Estimates only: a machine-learned model predicted what each named method would give, and no value below is a calculation or measurement. Some random noise has been added.

With exchange and correlation described by ML-predicted r2SCAN, the best-site segregation energy (interface minus semiconductor interior) for one Al atom in place of a host Si atom sitting between the Ta2Ni film and the Si(111) surface (remark: an idealized interface) is -1.41 eV.
The relaxed film-substrate work of separation that ML-predicted r2SCAN+rVV10 assigns to the CuZn(110)/WSi2(001) (molybdenum disilicide structure) stack with C at 6.5 atoms per nm² between the layers (remark: this method has passed no lab check, and failed one on pairs that react) is 2.1 J/m².
Note on substitutional Sb on the O site immediately neighbouring the Pt-on-Cu substitution in cuprite Cu2O (remark: all defects neutral): defect-defect binding energy with ML-predicted HSE06 is 1.75 eV.
For the segregation energy (best interface site versus semiconductor bulk, negative values favour pile-up) of the Ni/Si(001) heterointerface hosting the Zr interstitial (remark: an idealized interface), ML-predicted r2SCAN yields about -4.3 eV.
